# A fitted model's guesses for real and hypothetical materials (not first-principles results)

ML-r2SCAN+rVV10 run on VCoBi4Te2Se14 (space group Imm2, #44) finished: bulk modulus = 30.1 GPa
an ML model of a learned potential run on a-Ge0.26Sb0.1Se0.64 finished: density = 4.31 g/cm³
ML-r2SCAN run on a-YHfSnOxNy (Y:Hf:Sn = 48:40:12, O:N = 95:5) (remark: a learned potential made the glass) finished: static dielectric constant = 18.9
ML-HSE06 run on a-YSiAlOxNy (Y:Si:Al = 36:35:29, O:N = 88:12) (remark: a learned potential made the glass) finished: estimated gap with tail states = 4.75 eV
ML-r2SCAN+U+rVV10 run on manganese indium bromide (Mn3In2Br8) (space group C2/m, #12) finished: hole mass = 1.89 m_e
ML-r2SCAN+rVV10 run on CsAgO(100) [I4/m] with an As2O5(101) [P2_12_12_1] overlayer (remark: this method failed a lab check) finished: work of separation = 0.93 J/m²
ML-HSE06 run on a-La0.5Si0.4Ta0.1O1.8 (remark: a learned potential made the glass) finished: estimated gap with tail states = 5.53 eV
ML-r2SCAN run on ScAu/O-terminated diamond(001) finished: interface energy = -6.18 J/m²
ML-r2SCAN run on tricalcium tungstate (space group R-3, #148) finished: mean electron mass = 2.23 electron masses
ML-HSE06+SOC run on In0.25Ga0.75P0.1875Sb0.8125/AlSb interface on a (001) InP substrate (remark: this method failed a lab check) finished: hole barrier from the first layer into the second = 0.33 eV
ML-PBEsol run on Sc6GeS5 (space group P6_322, #182) finished: estimated band gap = 0.00 eV
ML-r2SCAN run on a-Fe0.5Ni0.19Zr0.09O0.22 (remark: a learned potential made the glass) finished: density = 7.08 g/cm³